Values estimated by a neural network (not simulated directly)

[ML-r2SCAN meta-GGA] Na2Si2O5 (space group P4bm, no. 100): mean lattice thermal conductivity with one isotope of each element at 300 K by the Boltzmann equation in r2SCAN = 2.8 W/(m K)
[ML-r2SCAN+rVV10] Li2KSbS4 (space group I-42m, no. 121): mean lattice thermal conductivity with one isotope of each element at 300 K by the Boltzmann equation in r2SCAN = 1.8 W/(m K)
[ML-r2SCAN meta-GGA] CdAlNpO6 (space group P-31c), at 300 K: isotopically pure lattice thermal conductivity = 5 W/(m K)
[ML-r2SCAN+rVV10] MnSe2S6 (space group C2, no. 5), T = 300 K: isotopically pure lattice thermal conductivity = 6 W/(m K)
[ML-r2SCAN meta-GGA] Al2TeO6 (space group P321): mean lattice thermal conductivity with one isotope of each element at 300 K by the Boltzmann equation in r2SCAN = 18 W/(m K)
[ML-r2SCAN+rVV10] ErRbCl4 (space group P2/c, no. 13), T = 300 K: isotopically pure lattice thermal conductivity = 0.6 W/(m K)
[ML-r2SCAN meta-GGA] Cs4Pb9 (space group P21/c), at 300 K: isotopically pure lattice thermal conductivity = 0.24 W/(m K)
[ML-r2SCAN meta-GGA] TiNd2O5 (space group P43212, no. 96): mean lattice thermal conductivity with one isotope of each element at 300 K by the Boltzmann equation in r2SCAN = 4 W/(m K)
[ML-r2SCAN+rVV10] C6H3Cl2OTl (space group P21/c, no. 14), T = 300 K: isotopically pure lattice thermal conductivity = 0.8 W/(m K)
[ML-r2SCAN+rVV10] InCaAs4 (space group C2, no. 5), temperature: 300: mean lattice thermal conductivity with one isotope of each element at 300 K by the Boltzmann equation in r2SCAN = 1.6 W/(m K)
[ML-r2SCAN meta-GGA] N2CuTe4O10 (space group P21/c), at 300 K: isotopically pure lattice thermal conductivity = 1.5 W/(m K)
[ML-r2SCAN meta-GGA] K8Mg3H6I2F14 (space group I4/mmm): mean lattice thermal conductivity with one isotope of each element at 300 K by the Boltzmann equation in r2SCAN = 1.2 W/(m K)